Estimated by a model fitted to DFT

TiSe (10-10) (P63/mmc) on top of ZnO (10-10) (P63mc) | ML-estimated r2SCAN+rVV10 (remark: this method failed a lab check: work of separation) | separation work: 1.07 J m⁻²
Ru2B3 (10-11) (P63/mmc) on top of Ag (111) (Fm-3m) | ML-estimated r2SCAN+rVV10 | separation work: 2.71 J m⁻²
ThSe (100) (Fm-3m) on top of AgAlSe2 (110) (I-42d) | ML-estimated r2SCAN+rVV10 (remark: this method failed a lab check: work of separation) | separation work: 0.97 J m⁻²
HfO2 (100) (P42/nmc) on top of K3OI (100) (Pm-3m) | ML-estimated r2SCAN+rVV10 | separation work: 1.68 J m⁻²
CoS2 (100) (Pa-3) on top of RuS2 (100) (Pa-3) | ML-estimated r2SCAN+rVV10 (remark: this method failed a lab check: work of separation) | separation work: 1.41 J m⁻²
Y (0001)/Na2O (110) interface | ML-estimated r2SCAN+rVV10 (remark: this method failed a lab check: a work of adhesion's change between two substrates) | ideal work of separation (W_sep): 1.54 J m⁻²
La (0001) (P63/mmc) on top of K3OI (100) (Pm-3m) | ML-estimated r2SCAN+rVV10 (remark: this method failed a lab check: work of separation) | separation work: 1.32 J m⁻²
Cs2PtCl6 (100) (Fm-3m) on top of BiVO4 (010) (Pbcn) | ML-estimated r2SCAN+rVV10 | separation work: 0.21 J m⁻²